Machine-learning estimates, not calculations

Q: What does ML-predicted r2SCAN+rVV10 give for LuPd(110) covered by BaNbO3(100)?
A: The work of separation (WoS) is 1.82 J m⁻².